Surrogate-model predictions

Fe_int(+2) in zinc-blende ZnSe was studied in ML-estimated r2SCAN, where its energy barrier for diffusion (excluding formation) equals 0.56 eV.

Br interstitial in charge state -1 in GaSb (zinc-blende) was studied in surrogate HSE06, where its migration barrier equals 0.94 eV.